a Mo(110)/WO3(001) stack was studied in ML-r2SCAN+rVV10 with HSE06 band edges, where its n-type barrier height equals 0.1 eV.
Within ML-r²SCAN, CdZn4O5 (R3c) (at 300 K) is found to have an isotopically pure lattice thermal conductivity of 13 W/m·K.
a TiN(001)/Cu2O(111) stack was studied in ML-r2SCAN+rVV10 with HSE06 band edges, where its n-type barrier height equals 0.6 eV.
Within an ML model of a dielectric-dependent hybrid+SOC, AgSbO3/LaAl0.5Y0.5O3 on BiScO3(001) (remark: this method failed a lab check) is found to have a band offset VBM(first layer) − VBM(second layer) of 0.7 eV.
The (10-10) surface of V5Si3N (P63/mcm) was studied in ML-r²SCAN, where its electron work function equals 4.8 eV.
the InGa2N3(010) surface (Cc) (from the bulk band edges) was studied in ML-r2SCAN+rVV10, where its IP equals 5.7 eV.
amorphous S83Al17 oxynitride with 34% N was studied in ML-r²SCAN (remark: a learned potential made the glass), where its predicted electronic gap counting tail states equals 3.0 eV.
A chlorine-for-sulfur substitution in Ag2Ga2SeS3 (C2) was studied in ML-HSE (remark: further charges may be stable), where its (0/-1) defect level above the top of the valence band equals 2.0 eV.
Y8GaTe4S3 (R-3m) was studied in ML-r2SCAN+rVV10, where its formation energy equals -1.8 eV/atom.
Within ML-r2SCAN+rVV10 with HSE06 band edges, an Os(0001)/SnO(001) stack is found to have an n-type barrier height of -0.1 eV.
the interface of SrZrO3 with PbTiO3 (substrate: LaGaO3(001)) was studied in an ML model of a dielectric-dependent hybrid+SOC (remark: this method failed a lab check), where its band offset VBM(first layer) − VBM(second layer) equals -1.6 eV.
Ni2InSeS2 (F222) was studied in ML-HSEsol, where its predicted bandgap equals 1.1 eV.
Within ML-PBE0, Tl6PbF8 (R-3) is found to have a static relative permittivity of 21.
Within ML-r²SCAN, Hg2O (P4/nmm) is found to have a modulus of rigidity of 10 GPa.
the Ni3KGe2(10-10) surface (P-31m) was studied in ML-r²SCAN, where its surface energy per unit area equals 0.9 J m⁻².
Within ML-r2SCAN+rVV10, glassy Ta64H31O5 (1.896 g/cc) (remark: a learned potential made the glass) is found to have a formation energy per atom of -0.2 eV/atom.
Within ML-r²SCAN, the Th2PtOsO6(112) surface (I4/m) is found to have an electron work function of 4.3 eV.
Within ML-r²SCAN, Ti5Co3B2C5 (P4/nmm) is found to have a B_0 of 256 GPa.
Within ML-r2SCAN+rVV10 with HSE06 band edges, Na(110) on a ScAl3C3(10-10) substrate (remark: this method failed a lab check) is found to have an n-type barrier height of 0.1 eV.
Y in dilute solid solution in Ni was studied in ML-r²SCAN, where its solution energy referenced to the solute's elemental chemical potential equals 0.7 eV.
Within ML-r2SCAN+U, Ti and Ni on each other's sites in NiHfTiO5 (Pnma) (charge: 0) is found to have a swap energy ΔE_swap for two nearby atoms of 0.9 eV.
Within ML-r2SCAN+rVV10, the NiPd2Zn(102) surface (P4/mmm) is found to have an electron work function of 4.8 eV.
glassy Se52Ta27Sb11S10 was studied in ML-r2SCAN with HSE06's shift (remark: a learned potential made the glass; this method failed a lab check), where its predicted E_Tauc equals 1.8 eV.
amorphous Si46As24Al18P12 oxide was studied in ML-r2SCAN+rVV10 (remark: a learned potential made the glass), where its modulus of elasticity equals 59 GPa.